Surrogate-model predictions for possibly hypothetical materials

ML-r2SCAN meta-GGA run on NaLi3Gd16S20 in I4/m finished: plasma frequency = 3.06 eV
ML-r2SCAN meta-GGA run on AuRh2AgNi2U2Sr in No. 42 finished: plasma frequency = 2.17 eV
ML-r2SCAN meta-GGA run on Ti2Ta2ErN5 in No. 139 finished: plasma frequency = 6.13 eV
ML-r2SCAN meta-GGA run on GaMg9Sb2 in No. 123 finished: plasma frequency = 5.56 eV
ML-r2SCAN meta-GGA run on Al16Os7Sc6 in No. 156 finished: plasma frequency = 2.02 eV
ML-r2SCAN meta-GGA run on Ru4Ca3Ge4 in No. 217 finished: plasma frequency = 1.82 eV
ML-r2SCAN meta-GGA run on Y5Ni2Zn in I4/mcm finished: plasma frequency = 2.15 eV
ML-r2SCAN+rVV10 run on Tl3CrCo6Sb2Te9 in C2 finished: plasma frequency = 1.24 eV